Estimates, from a fitted model

Columns: ML-estimated bulk modulus B [GPa]; ML-estimated hardness [GPa]; ML-estimated Debye temperature [K]; ML-estimated highest optical mode frequency [wavenumbers]; ML-estimated Young's modulus [GPa]
Dy2Hf2Se7: 64 2.92 220 233 79
Ga2Mo3C: 203 5.5 348 619 226
Ga0.95In0.05Sb (F-43m): 55 4.13 264 228 78
Rb2GeCl6: 13.2 0.93 166 343 16.9
Ba0.92Ni4Sb4.8Sn7.2: 84 4.73 263 211 109
Rb0.85Au0.15: 3.71 0.180 66.4 124 3.32
TmCuP2: 111 4.74 311 329 133
LaSi2Ni4: 140 8.0 378 361 163
B2Rh: 260 17.1 593 840 302
Fe1.23Ga1.77O4: 192 10.5 519 704 185
Sr2FeReO6: 174 9.1 404 722 160
BaSm2Se4: 53 2.42 217 197 68
Na0.1Ca0.9Mg0.46Ti0.54Si2O6: 124 9.8 654 1059 170
Ta0.79W0.21B: 317 28.7 561 698 544
Mo0.09W0.91S2: 57 6.9 262 459 102
Ni2Mo3V: 243 6.3 430 294 268
AsFeS3: 32.9 1.79 265 422 49.0
Cd0.92Be0.08Te: 43.2 0.90 164 327 40.1
La0.3Nd0.7Se2: 69 2.35 244 213 87
Mn0.976Fe0.011Sr0.003Mg0.001CO3: 111 2.39 521 1441 115
Sm0.5Y0.5S: 79 3.53 281 278 106
Ba2MnCu2(BiO4)2 (I4/mmm): 71 4.42 284 624 104
MgFe2S4 (Fd-3m): 69 2.43 343 378 68
NaFe2P2: 63 5.4 384 423 110
As0.1P0.9: 27.4 4.29 303 490 54
Tm5S7: 80 3.41 273 330 92
VGe2: 135 7.1 492 288 252
Rb3Cd2GaO5: 57 3.12 247 639 57
Cl4Pd: 15.7 1.22 166 427 20.5
Y0.98La0.02As0.994P0.006O4: 142 6.2 486 886 154
Ti3Os2: 233 8.5 384 339 261
MnAsIn: 45.2 2.37 224 223 68